Task: estimate the ML-r2SCAN meta-GGA result for a neutral Y vacancy defect in Y2MoO6 in I41/acd, #142 (Y-rich regime).
Answer: change of net moment 1.06 μB

Task: estimate the ML-r2SCAN meta-GGA result for Cs3Ca6GdMg3Nb2O17 in P21, #4.
Answer: distance to the next valence band of its spin 0.005 eV

Q: What does ML-r2SCAN+rVV10 shifted to the HSE06 gap give for PbC10S2H8Br2 in P-1, #2?
A: The Abbe number is 13.0.

Task: estimate the ML-r2SCAN meta-GGA result for MgCoN in P42/mmc, #131.
Answer: magnetisation 0.002 T